Values estimated by a neural network for known or invented materials (not first-principles results)

Formula, Space group, Functional, Result
Pnma SnS(100) on P3121 BaZnO2(0001), -, ML-r²SCAN+rVV10 with HSE06 band edges, valence band offset (SnS relative to BaZnO2) 2.01 eV
Hf4BN3(110) surface, Pm-3m, ML-r²SCAN, r²SCAN adsorption energy of CO -1.92 eV